## amorphous Al₂O₃ with a crystalline Mo₃WN₄ metal gate
ML-r2SCAN results
remark: a learned potential made the glass; this method failed a lab check
effective work function: 4.26 eV